{"compound": "amorphous 32.6B2O3–30.6GeO2–30.6SiO2–6.2La2O3 (mol%)", "method": "ML-r2SCAN meta-GGA", "remark": "a learned potential made the glass", "DC dielectric constant": 5.75}
{"compound": "molybdenum containing dissolved bismuth at 850 kelvin", "method": "ML-r2SCAN meta-GGA", "ΔG_seg at grain boundaries [eV]": -1.60}